Machine-learning estimates for possibly hypothetical materials (not first-principles results):

Al2Sc4Sr (R-3m, No. 166); ML-r²SCAN; Debye temperature: 360 K
RbSbO2 (Cc, No. 9); ML-HSE; predicted least direct gap: 3.67 eV